# Estimates from a network trained on simulations for known or invented materials (not calculations)

[ML-r²SCAN+rVV10] cubic RuSi(110) deposited on tetragonal ZnGa2S4(100) (remark: this method failed a lab check): work of separation W_sep = 1.22 J/m2
[ML-r²SCAN+rVV10] orthorhombic cesium lithium indium arsenide Cs2LiInAs2 in Ibam, No. 72: lattice contribution to the thermal conductivity at room temperature (directional average, single isotope per element, r2SCAN + BTE) = 1.56 W/m·K
[ML-DFT (r2SCAN)] Sr2SiS8O28 in P21/c (remark: without LO-TO splitting): highest Γ-point phonon frequency = 1420 cm⁻¹
[ML-DFT (r2SCAN)] orthorhombic Ca-Cu-Zn compound Ca3Cu2Zn9 in Immm, No. 71: plasma energy = 4.85 eV
[ML-DFT (r2SCAN)] monoclinic zirconium rhodium silicide Zr4RhSi4 in C2/m, No. 12: bulk modulus B = 162 GPa
[ML-r²SCAN+U] cubic potassium nickel trifluoride in Pm-3m, No. 221, at 300 K: κL (isotopically pure) = 4.7 W/m·K
[ML-DFT (r2SCAN)] tetragonal yttrium hafnium germanide Y2Hf3Ge4 in P4_12_12, No. 92: predicted band gap = 0.00 eV
[ML-r²SCAN+rVV10 with HSE06 band edges] trigonal Ta2C(0001)/rhombohedral MoS2(0001) stack (remark: this method failed a lab check): electron Schottky barrier = 0.63 eV